Crystal & Space group & Method & Mean electron effective mass [electron masses] \\
\hline
NaMnIrO6 & C2 & ML-DFT (r2SCAN) & 5.2 \\
monoclinic K$_{3}$Nb$_{2}$S$_{11}$ & C2/c & ML-r2SCAN+rVV10 & 6.2 \\
trigonal CuZn$_{35}$O$_{36}$ & P3m1 & ML-DFT (r2SCAN) & 1.27 \\
tetragonal CaOs$_{2}$O$_{6}$ & P4$_{2}$/mnm & ML-DFT (r2SCAN) & 1.35 \\